Output of a DFT surrogate (not simulated directly):

monoclinic Pr2InSe4Cl (C2/m) was studied in ML-r2SCAN+rVV10, where its hole mass equals 0.73 m_e. Sb2MnSe4 (C2/m) was studied in ML-r2SCAN+rVV10, where its predicted band gap equals 0.87 eV.